Surrogate-model predictions

| Formula | Space group | System | Functional | Remark | Result |
|---|---|---|---|---|---|
| polar orthorhombic HfO2 | - | substitutional Sn on the Hf site as a nearest neighbour of one La atom in place of a host Hf atom | estimated HSE06 | shallow levels aren't counted | thermodynamic +2/+1 level above the valence band 0.38 eV |
| wurtzite AlN | P63mc | single Hf atom replacing Al adjacent to Ba occupying one Al site | surrogate HSE06 | - | energy gain upon Ba_Al(-1) + Hf_Al(0) → Ba_Al–Hf_Al(-1) 0.36 eV |
| α-Al2O3 | R-3c | Ti-on-Al substitution paired with a single Na interstitial at nearest-neighbour distance | ML-estimated HSE06 | - | binding energy (positive if they attract) (Ti_Al(-1) + Na_i(-1) → Ti_Al–Na_i(-2)) 0.64 eV |
| wurtzite GaN | P63mc | single Al atom replacing Ga and a single Cu interstitial side by side | ML-estimated HSE06 | - | fixed-charge binding energy for Al_Ga(0) + Cu_i(-1) → Al_Ga–Cu_i(-1) 0.14 eV |
| 4H-SiC | - | Ag_Si-Li_i pair | surrogate HSE06 | - | E_B (neutral) 3.46 eV |